Machine-learning estimates, not calculations

compound	case	theory	remark	thermodynamic +2/0 level above the valence band [eV]
hexagonal La2O3	1NN complex of the Ge_La substitutional defect with one Mg atom in place of a host La atom	ML-estimated HSE06	shallow levels aren't counted	0.8